ML-r2SCAN+rVV10 shifted to the HSE06 gap gives Ag4CdSb2F12 in R-3m a refractive index at 589 nm (across c) of 1.8.
ML-r2SCAN with HSE06 band edges gives substitutional Yb on the La site (Yb_La) in CaLaGa3O7 in Cmm2, No. 35 (growth conditions most conducive to defect formation) (remark: further charges may be stable) a formation energy with Fermi level at valence band top (charge -1) of 4.9 eV.
ML-r2SCAN meta-GGA predicts that Sr2Ru2Zn in C2/m, No. 12 has an interband ε2 (3 eV) of 13.
ML-r2SCAN meta-GGA gives Ca2IrPt3Si4 in P-4m2 an elastic constant (C13) of 116 GPa.